Estimated by a model fitted to DFT

Ca incorporated on the Hf sublattice next to the N interstitial in m-HfO2 was studied in ML-DFT-HSE06 (remark: shallow levels aren't counted), where its transition level above valence band (+1/0) equals 1.61 eV.